Rough figures, taken from calculations and perturbed at random.

This section concerns substitutional B on Si site 2 of plane 3, with 4 Si nearest neighbors, in sample 16 of an amorphous Ti$_{0.50}$Si$_{0.50}$ contact to Si, whose E$_{seg}$ (bulk → site) in approximate r2SCAN (Ansatz, unrelaxed, k points: 2) is about -0.3 eV.
For the tin–potassium complex (Sn$_{Si}$–K$_{i}$) in quartz (SiO$_{2}$) (#154) (remark: the host may rearrange around Sn_Si–K_i(0)), approximate HSE06 gives the metastable (+1/0) defect level below the bottom of the conduction band as 2.63 eV.
Method: approximate HSE06; property: E$_{seg}$ (from bulk Si); structure: a substitutional Zn impurity (Ge or Si site) at the Si$_{0.5}$Ge$_{0.5}$-on-Si(110) interface (1.19×10¹⁴ cm⁻²) (remark: the alloy is an ordered stand-in); value: about -0.46 eV.
Within the approximate HSE06 approximation, the pairing energy (neutral pair from neutral constituents, energy released on pairing) for the gallium–vacancy complex (Ga$_{Zn}$–V$_{O}$) in wurtzite ZnO takes the value -0.8 eV.
System: Bi in place of Ge or Si at the interface of Ge on Si(001) (1.69×10¹⁴ per cm²); functional: approximate r2SCAN; E$_{seg}$ (from bulk Ge): -0.09 eV.
Q: What is the approximate HSE06 pairing energy (neutral pair from neutral constituents, energy released on pairing) for Ga on Cd's site next to interstitial H in zinc-blende CdTe (F-43m)? A: 1.12 eV.
The approximate r2SCAN (VASP, relaxed, cells: 2) prediction for the change in electron Schottky barrier height of substitutional Ga on Si site 1 (2 Ge and 2 Si neighbors) in layer 3 of the a-Ti$_{0.50}$(Si,Ge)0.50/Si$_{0.5}$Ge$_{0.5}$ interface (sample 3) is 0.15 eV.
